Machine-learning estimates, not calculations

Crystal	Space group	System	Method	Migration barrier [eV]
cubic SiC	F-43m	silicon-vacancy-assisted migration of silicon-site tungsten, 3C, singly positive	surrogate r²SCAN	5.28